{"formula": "ZnO(000-1) contacted by YRh2", "xc": "ML-r2SCAN", "interface energy [J/m²]": -2.63}
{"formula": "VZn3 on Si(001), with segregated Te", "xc": "ML-r2SCAN", "interface energy [J/m²]": 0.95}
{"formula": "InP(110) contacted by RhGe", "xc": "ML-r2SCAN", "interface energy [J/m²]": 0.79}
{"formula": "TiNi2Ga on InAlP2(001)", "xc": "ML-r2SCAN", "interface energy [J/m²]": 0.30}
{"formula": "6H-SiC(0001) contacted by LaSi", "xc": "ML-r2SCAN", "interface energy [J/m²]": 1.82}
{"formula": "V3Ir on Ga2AsP(001)", "xc": "ML-r2SCAN", "interface energy [J/m²]": 1.10}
{"formula": "BaSi on AlP(001)", "xc": "ML-r2SCAN", "interface energy [J/m²]": 0.00}
{"formula": "AlN(0001) contacted by Ti3Rh5", "xc": "ML-r2SCAN", "interface energy [J/m²]": 2.34}